hexagonal InRhPr (P-62m, #189) by ML-r2SCAN -> plasmonic quality factor −ε1/ε2 at 633 nm 0.00
monoclinic Pd8NiV2 (C2/m, #12) by ML-r2SCAN -> plasmonic quality factor −ε1/ε2 at 633 nm 0.31
orthorhombic InCuCa2 (Pnma, #62) by ML-r2SCAN -> plasmonic quality factor −ε1/ε2 at 633 nm 0.86
cubic AuPd3Ta15Hf (Pm-3m, #221) by ML-r2SCAN -> plasmonic quality factor −ε1/ε2 at 633 nm 0.18